ML estimates for real and hypothetical materials (not simulated directly).

ML-DD-r²SCANH with spin-orbit coupling gives Ta2Mo2O11 (space group R-3m, rhombohedral) a DD-r²SCANH E_g(min. direct) − E_g(fundamental) of 0.01 eV.
ML-r²SCAN+rVV10 gives AgZn2Te3 (space group Immm, orthorhombic) a 66 component of the elastic stiffness tensor in Voigt notation of 21 GPa.
ML-DFT (r2SCAN) predicts that MnSnAs2S2 (space group Imm2, orthorhombic) has an ε_2^inter(5 eV) of 9.
ML-r²SCAN + spin-orbit coupling predicts that CdMgO2 (space group I-42d, tetragonal) has a magnitude of the conduction-band spin splitting of 0 meV.